Machine-learning estimates for known or invented materials (not calculations).

At the ML-DFT (r2SCAN) level, paired Ga-on-Ge and Ge-on-Ga antisites in Ba6MnGa3Ni2Ge12 (space group P2, No. 3) (charge: 0) shows a formation energy of a close antisite pair of -0.04 eV.